- CaPuO2Br in P21/m, #11: ML-r2SCAN shifted to the HSE06 gap limiting efficiency of a 0.5-micrometre-thick solar cell based on the direct absorption spectrum 4 %
- Ba2RhSc in Amm2, #38: ML-r2SCAN+rVV10 total solar absorptance of an opaque surface 48 %